ML estimates for materials that may not exist (not calculations)

La$_4$Nb$_2$PSe$_2$S$_5$ (Amm2) was studied in ML-r²SCAN+rVV10, where its E$_{coh}$ equals 5.9 eV atom⁻¹.
Sc2Se4S2O21 (P-1) was studied in ML-r²SCAN shifted to the HSE06 gap, where its zero-frequency electronic refractive index equals 1.7.